Within ML-r2SCAN meta-GGA, LiCa$_{3}$Ni (#11) is found to have a width of hyperbolic range of 0.000 eV.

YCd$_{6}$Ag$_{2}$ (#123) was studied in ML-r2SCAN meta-GGA, where its width of hyperbolic range equals 0.000 eV.

Cu3NiS4 (I-42m) was studied in ML-r2SCAN meta-GGA, where its width of hyperbolic range equals 0.000 eV.

Within ML-r2SCAN meta-GGA, Ce$_{2}$Hf$_{2}$ZrUTe$_{3}$ (#71) is found to have a width of hyperbolic range of 0.000 eV.